compound	functional	interface energy [J m⁻²]
TaAl₃/SiGe (100) stack	ML-r²SCAN	1.22
Rh2P on GaN(10-10)	ML-r²SCAN	1.82
ZrPt₃/N-terminated diamond (100) stack	ML-r²SCAN	3.66
NbB/BeTe (001) stack	ML-r²SCAN	1.82
TaAl3 on O-terminated diamond(001)	ML-r²SCAN	-3.64
Er₅Ga₃/3C-SiC (100) stack	ML-r²SCAN	1.47
Au2Pb on GaN(000-1)	ML-r²SCAN	1.14
ScRh/Si (100) stack	ML-r²SCAN	0.40
Zr3Cu4Si2 on Ga2AsP(110)	ML-r²SCAN	0.39
VRh/SiGe (100) stack	ML-r²SCAN	-0.21
V₃Sn/6H-SiC (0001) stack	ML-r²SCAN	1.63
Ta₂Si/GaAs (100) stack	ML-r²SCAN	1.34
MnSi on ZnTe(110)	ML-r²SCAN	2.24
PdTe on 3C-SiC(001)	ML-r²SCAN	1.16
ZrRu/ZnO (0001̄) stack	ML-r²SCAN	-1.82
Ni₂Ge/AlN (0001̄) stack	ML-r²SCAN	2.18
Mg₂Au/InP (110) stack	ML-r²SCAN	0.37
MoIr/BAs (110) stack	ML-r²SCAN	1.59
Sc₂Sb/AlGaSb₂ (001) stack	ML-r²SCAN	-0.05
ReO₃/Ge (110) stack	ML-r²SCAN	-0.82
Lu₃Si₅/InGaP₂ (001) stack	ML-r²SCAN	-0.12
LaSi/GaN (0001̄) stack	ML-r²SCAN	0.44
ScGa₂/c-BN (110) stack	ML-r²SCAN	2.89
CoZn₁₃/InAs (100) stack	ML-r²SCAN	0.67
La₂Sn₅/CdTe (110) stack	ML-r²SCAN	-0.27
K/BeTe (110) stack	ML-r²SCAN	-1.65
Hf/c-BN (110) stack	ML-r²SCAN	1.33
Ti₅Sn₃/AlN (0001̄) stack	ML-r²SCAN	1.93
WP2 on SiGe(001)	ML-r²SCAN	1.43
MnSi/ZnSe (110) stack	ML-r²SCAN	2.29
HfN/N-terminated diamond (100) stack	ML-r²SCAN	1.92
NiAs2 on c-BN(001)	ML-r²SCAN	4.87